These calculated values have been blurred a little, so none is exact

We ran approximate hybrid DFT (HSE06) on O_C–Ge_C in C in Fd-3m, no. 227 and found that its (+1/0) charge transition level above the VBM is 2.3 eV.
When Be on Ga's site next to a vacancy of Ga in wurtzite GaN in P63mc is calculated with approximate hybrid DFT (HSE06) (remark: Be_Ga–v_Ga(+1) can rearrange into a lower defect; the host may rearrange around Be_Ga–v_Ga(+1); Be_Ga–v_Ga can rearrange into a lower defect), the Eb (> 0 is attractive) for (Be_Ga-V_Ga)⁺¹ formed from Be_Ga⁰ + V_Ga⁺¹ is 1.15 eV.
When P_Si–Al_Si in HfSiO₄ in I4₁/amd, no. 141 is calculated with approximate hybrid DFT (HSE06), the Eb (> 0 is attractive) for EF at the VBM is -0.46 eV.
When S interstitial migration in HfZrO₄ in Pc, no. 7 (ordered ferroelectric, q = +2) is calculated with approximate DFT (r2SCAN), the migration energy (Em) parallel to [1 0 0] is 1.85 eV.
When F on O's site next to Zn on Al's site in alpha-Al2O3 in R-3c is calculated with approximate hybrid DFT (HSE06), the Eb (> 0 is attractive) for neutral defects is 7.54 eV.
When Be_Si–Al_Si in 4H-SiC is calculated with approximate hybrid DFT (HSE06), the (−1/−2) charge transition level above the VBM is 1.12 eV.
We ran approximate hybrid DFT (HSE06) on Pt migration by the interstitial mechanism in BN in F-43m (zinc-blende, charge 0) and found that its migration barrier in all three dimensions is 4.27 eV.
When Oᵢ–Sb_Ge in diamond-cubic Ge in Fd-3m, no. 227 is calculated with approximate hybrid DFT (HSE06), the Eb (> 0 is attractive) for neutral defects is 0.23 eV.
When P_Si–C_Si in zinc blende SiGe (ordered alloy structure) is calculated with approximate hybrid DFT (HSE06) (remark: C_Si–P_Si(+1) can rearrange into a lower defect; C_Si(0) can rearrange into a lower defect; P_Si(+1) can rearrange into a lower defect), the Eb (> 0 is attractive) for neutral defects is -0.19 eV.
When C_Si–B_Si in β-Si₃N₄ is calculated with approximate hybrid DFT (HSE06), the Eb (> 0 is attractive) for EF at the VBM is 0.62 eV.
We ran approximate hybrid DFT (HSE06) on Au on Si's site next to Te on Si's site in diamond cubic Si in Fd-3m and found that its Eb (> 0 is attractive) for (Au_Si-Te_Si)⁺¹ formed from Au_Si⁻¹ + Te_Si⁺² is 1.71 eV.
When O-vacancy-assisted migration of O-site N in In₂O₃ in Ia-3, no. 206 (bixbyite, q = +1) is calculated with approximate DFT (r2SCAN), the migration barrier in all three dimensions is 1.81 eV.
When Zr-vacancy-assisted migration of Zr-site Si in ZrO₂ in P2₁/c, no. 14 (monoclinic, q = -4) is calculated with approximate DFT (r2SCAN), the energy barrier for migration within the (0 1 -1) plane is 4.6 eV.
We ran approximate DFT (r2SCAN) on Zr interstitial migration in MgO in Fm-3m, no. 225 (rock-salt, q = +4) (remark: 1 of the search's elastic bands or relaxations gave no result, which could hide a lower path; r2SCAN's barrier changed by -0.43 eV from the smaller supercell to the larger, so it may not be converged in the cell's size) and found that its migration barrier in all three dimensions is 4.02 eV.
When Zr interstitial migration in GaSb in F-43m, no. 216 (zinc-blende, q = +2, unpaired electrons: 2) is calculated with approximate DFT (r2SCAN) (remark: If the spin changes on the way, to 0 unpaired electrons, the barrier in r2SCAN could be as low as 1.59 eV), the migration barrier in all three dimensions is 2.02 eV.
We ran approximate hybrid DFT (HSE06) on a vacancy of Be next to interstitial H in wurtzite BeO in P63mc and found that its Eb (> 0 is attractive) for (V_Be-Hᵢ)⁻¹ formed from V_Be⁻² + Hᵢ⁺¹ is 3.77 eV.
When V_Sc–V_O in C-type Sc₂O₃ is calculated with approximate hybrid DFT (HSE06), the (−1/−2) charge transition level above the VBM is 4.54 eV.
We ran approximate DFT (r2SCAN) on Pt-vacancy-assisted migration of Pt-site Ge in Pt in Fm-3m, no. 225 (fcc) and found that its migration barrier in all three dimensions is 0.76 eV.
We ran approximate hybrid DFT (HSE06) on Zr_Hf–Ti_Hf in HfO₂ in Pca2₁, no. 29 and found that its (0/−1) charge transition level above the VBM is 3.98 eV.
We ran approximate hybrid DFT (HSE06) on Oᵢ–Ga_Zn in InGaZnO₄ in P2/m, no. 10 (ordered alloy structure) and found that its Eb (> 0 is attractive) for neutral defects is 0.74 eV.
We ran approximate hybrid DFT (HSE06) on V_O–In_Sn in alpha-SnO and found that its (+1/−1) charge transition level above the VBM is 0.55 eV.
When V_Ga–Zn_Ga in monoclinic Ga₂O₃ is calculated with approximate hybrid DFT (HSE06) (remark: Zn_Ga–v_Ga(+1) can rearrange into a lower defect; the host may rearrange around Zn_Ga–v_Ga(+1); Zn_Ga–v_Ga can rearrange into a lower defect; v_Ga(+1) can rearrange into a lower defect; the host may rearrange around v_Ga(+1); v_Ga can rearrange into a lower defect), the Eb (> 0 is attractive) for (Zn_Ga-V_Ga)⁺¹ formed from Zn_Ga⁰ + V_Ga⁺¹ is 0.93 eV.
We ran approximate DFT (r2SCAN) on O-vacancy-assisted migration of O-site C in LiTaO₃ in R3c, no. 161 (rhombohedral, q = 0) (remark: The lowest form's or the saddle's largest moves, in the smaller cell and then in HSE06, add up to over 0.8 Å, so HSE06's value is less sure) and found that its energy barrier for migration within the (0 0 1) plane is 2.01 eV.
We ran approximate DFT (r2SCAN) on Co migration by the interstitial mechanism in GaAs in F-43m (zinc-blende, charge +1, unpaired electrons: 2) (remark: The search reached its limit of time before it had tried every likely hop, so a lower path is likelier than usual) and found that its migration barrier in all three dimensions is 0.87 eV.